ML-r2SCAN+U predicts that LiSnTe2O8 [P-1] has a formation energy from the elements of -1.4 eV per atom.
ML-r2SCAN meta-GGA predicts that NaBa₃VO₆ [R3̄c] has a formation energy from the elements of -2.8 eV per atom.